Estimated by a model fitted to DFT

[surrogate r2SCAN+rVV10] Cr2AlC(0001)/ScAl3(100) stack: W_sep = 4.43 J/m^2